Within ML-r2SCAN+rVV10 with HSE06 band edges, trigonal MgBr₂(0001) covered by body-centered tetragonal In(001), lattice match 2 (remark: this method failed a lab check) is found to have an electron barrier of 1.41 eV.

orthorhombic ScAlO₃(100) covered by cubic HoTe(100) was studied in ML-r2SCAN+rVV10 with HSE06 band edges (remark: this method failed a lab check; 4f levels left out), where its electron barrier equals 1.68 eV.

Within ML-r2SCAN+rVV10 with HSE06 band edges, monoclinic ScTaO₄(111̄) covered by oP₁₀-CrB₄(100) (remark: this method failed a lab check) is found to have an electron barrier of 1.50 eV.

cubic Cu₃NbSe₄(100) covered by trigonal ZrTe₂(0001) was studied in ML-r2SCAN+rVV10 with HSE06 band edges (remark: this method failed a lab check), where its electron barrier equals 1.55 eV.

hexagonal AlN(112̄0) covered by orthorhombic NiSi(001), lattice match 2 was studied in ML-r2SCAN+rVV10 with HSE06 band edges (remark: this method failed a lab check), where its electron barrier equals 2.57 eV.

tetragonal Ba₃TiS₅(001) covered by tetragonal Co₂B(110) was studied in ML-r2SCAN+rVV10 with HSE06 band edges (remark: this method failed a lab check), where its electron barrier equals 0.64 eV.

orthorhombic SrSi₆N₈(010) covered by tetragonal Hf₅Te₄(110) was studied in ML-r2SCAN+rVV10 with HSE06 band edges (remark: this method failed a lab check), where its electron barrier equals 2.05 eV.

hexagonal CuAlO₂(101̄0) covered by fcc Au(111) was studied in ML-r2SCAN+rVV10 with HSE06 band edges (remark: this method failed a lab check), where its electron barrier equals 1.83 eV.

Within ML-r2SCAN+rVV10 with HSE06 band edges, Sr₂ZrO₄(001) [I4/mmm] covered by marcasite-type CuSe₂(010) (remark: this method failed a lab check) is found to have an electron barrier of 3.70 eV.

pyrochlore Ca₂Ta₂O₇(100) covered by fcc Au(100), lattice match 2 was studied in ML-r2SCAN+rVV10 with HSE06 band edges (remark: this method failed a lab check), where its electron barrier equals 2.25 eV.

tetragonal Cu₂ZnSnSe₄(100) covered by 1T'-MoTe₂(001) was studied in ML-r2SCAN+rVV10 with HSE06 band edges (remark: this method failed a lab check), where its electron barrier equals 0.07 eV.

Within ML-r2SCAN+rVV10 with HSE06 band edges, rhombohedral Ba₃As₂O₈(011̄2) covered by tetragonal FePd(100) (remark: this method failed a lab check) is found to have an electron barrier of 1.66 eV.

orthorhombic Rb₂PtS₂(001) covered by tetragonal Y₂BiO₂(001) was studied in ML-r2SCAN+rVV10 with HSE06 band edges (remark: this method failed a lab check), where its electron barrier equals 1.65 eV.

Within ML-r2SCAN+rVV10 with HSE06 band edges, C2/m CuAl(10-1) on Pm-3m TlBr(100) (remark: this method failed a lab check) is found to have an electron barrier of 0.20 eV.

Within ML-r2SCAN+rVV10 with HSE06 band edges, cubic LaAlO₃(110) covered by β-Ta₂N(101̄0) (remark: this method failed a lab check) is found to have an electron barrier of 0.70 eV.

Within ML-r2SCAN+rVV10 with HSE06 band edges, tetragonal K₂HgO₂(110) covered by fcc Pd(111) (remark: this method failed a lab check) is found to have an electron barrier of 0.94 eV.